Estimates for ideal, clean interfaces

R3m CsGeI3 (11-20) covered by F-43m BN (110); ML-predicted r²SCAN+rVV10; W_sep 0.22 J/m2